Rough figures, taken from calculations and perturbed at random

approximate hybrid DFT (HSE06) run on zincblende ZnSe, complex of a vacancy on the Se sublattice and a substitutional Cl impurity at the Se site (remark: the host may rearrange around Cl_Se–v_Se(-1)) finished: binding energy (positive = bound) for Cl_{Se}^+1 + V_{Se}^0 + 2 e⁻ → (Cl_{Se}-V_{Se})^-1 = 1.37 eV
approximate hybrid DFT (HSE06) run on 4H-SiC (P63mc), complex of a substitutional S impurity at the C site and a substitutional B impurity at the C site finished: (+1/0) CTL above the VBM = 2.97 eV
approximate hybrid DFT (HSE06) run on hexagonal La2O3, complex of a substitutional Ge impurity at the La site and a substitutional F impurity at the O site finished: (+2/0) CTL below the CBM = 2.33 eV
approximate DFT (r2SCAN) run on fcc Rh, Ga–vacancy pair moving on the Rh sublattice finished: Em (3D) = 1.48 eV
approximate hybrid DFT (HSE06) run on c-Si, complex of Na in an interstitial position and a substitutional B atom finished: binding energy (positive = bound) for Fermi energy at mid-gap = 0.49 eV
approximate hybrid DFT (HSE06) run on hexagonal BN, interstitial Na diffusion, q = +1 finished: migration barrier in the (0 0 1) plane = 0.34 eV
approximate hybrid DFT (HSE06) run on 2H-WSe2, complex of H in an interstitial position and H in an interstitial position finished: (+2/0) CTL above the VBM = -0.03 eV
approximate hybrid DFT (HSE06) run on α-quartz SiO2 (P3221), complex of Na in an interstitial position and a substitutional Ge impurity at the Si site finished: binding energy (positive = bound) for Ge_{Si}^0 + Na_{i}^+1 → (Ge_{Si}-Na_{i})^+1 = 0.14 eV
approximate DFT (r2SCAN) run on CdTe (F-43m), Ta migration by the interstitial mechanism, zinc-blende, charge +2, unpaired electrons: 3 (remark: The search reached its limit of time before it had tried every likely hop, so a lower path is likelier than usual; If the spin changes on the way, to 1 unpaired electrons, the barrier in r2SCAN could be as low as 0.87 eV) finished: Em (3D) = 1.27 eV
approximate hybrid DFT (HSE06) run on monoclinic ZrO2, complex of F in an interstitial position and a substitutional N impurity at the O site (remark: N_O–F_i(+3) can rearrange into a lower defect; the host may rearrange around N_O–F_i(+3); N_O–F_i can rearrange into a lower defect; F_i can rearrange into a lower defect) finished: binding energy (positive = bound) for N_{O}^+4 + F_{i}^-1 → (N_{O}-F_{i})^+3 = 2.24 eV
approximate hybrid DFT (HSE06) run on beta-Ga2O3, complex of a substitutional Zn impurity at the Ga site and a substitutional F impurity at the O site finished: binding energy (positive = bound) for F_{O}^+1 + Zn_{Ga}^0 → (F_{O}-Zn_{Ga})^+1 = 0.67 eV
approximate hybrid DFT (HSE06) run on monoclinic HfO2, complex of a substitutional Si impurity at the Hf site and a substitutional Lu impurity at the Hf site (remark: the host may rearrange around Lu_Hf–Si_Hf(+1)) finished: (+1/0) CTL above the VBM = 0.47 eV
approximate hybrid DFT (HSE06) run on α-Al2O3, complex of a substitutional Hf impurity at the Al site and a substitutional C impurity at the O site finished: (+1/0) CTL above the VBM = 2.95 eV
approximate hybrid DFT (HSE06) run on diamond-cubic Ge (Fd-3m), As on Ge's site next to a vacancy of Ge finished: binding energy (positive = bound) for neutral defects = 1.49 eV
approximate hybrid DFT (HSE06) run on bixbyite In2O3, complex of a substitutional Zn impurity at the In site and a substitutional Ti impurity at the In site finished: (+1/0) CTL below the CBM = 1.94 eV
approximate hybrid DFT (HSE06) run on α-SnO, complex of H in an interstitial position and a vacancy on the Sn sublattice finished: binding energy (positive = bound) for neutral defects = 2.14 eV
approximate hybrid DFT (HSE06) run on zincblende GaP, interstitial La diffusion, q = +3 finished: Em (3D) = 0.55 eV
approximate DFT (r2SCAN) run on bulk 2H-MoS2, interstitial B diffusion, q = -1 finished: migration barrier in the (0 0 1) plane = 1.15 eV
approximate hybrid DFT (HSE06) run on cubic Y2O3, complex of a substitutional Si impurity at the Y site and a substitutional F impurity at the O site finished: binding energy (positive = bound) for F_{O}^+1 + Si_{Y}^-1 → (F_{O}-Si_{Y})^0 = 1.27 eV
approximate DFT (r2SCAN) run on cuprite Cu2O, interstitial B diffusion, q = +1 (remark: The r2SCAN search in the smaller supercell gave a path whose top lies 0.4 eV above this path's highest saddle in that same cell; At the lowest form or the saddle a carrier is only weakly bound, and spreads over much of the supercell; The lowest form's or the saddle's largest moves, in the smaller cell and then in HSE06, add up to over 0.8 Å, so HSE06's value is less sure) finished: Em (3D) = 1.04 eV
approximate hybrid DFT (HSE06) run on wurtzite AlN (P63mc), substitutional Li impurity at the Al site finished: (+1/0) CTL above the VBM = 0.19 eV
approximate hybrid DFT (HSE06) run on WS2 (P63/mmc), Ru migration by the interstitial mechanism, bulk 2H, charge 0, unpaired electrons: 2 finished: migration barrier in the (0 0 1) plane = 0.89 eV
approximate hybrid DFT (HSE06) run on wurtzite GaN (P63mc), C on Ga's site next to O on N's site finished: binding energy (positive = bound) for C_{Ga}^+1 + O_{N}^+1 + e⁻ → (C_{Ga}-O_{N})^+1 = 1.26 eV
approximate DFT (r2SCAN) run on GaAs (F-43m), Mg migration by the vacancy mechanism, zinc-blende, on Ga's site, paired with a vacancy of Ga, charge -4 (remark: The guest and the vacancy have formal charges of one sign, so they may repel, and be kept together only by the definition; In r2SCAN a form with the empty site further from the guest, or the host further rearranged, lies up to 0.2 eV below the lowest compact form; The r2SCAN search in 216 sites also met a path whose top is at only about 1.8 eV) finished: Em (3D) = 1.64 eV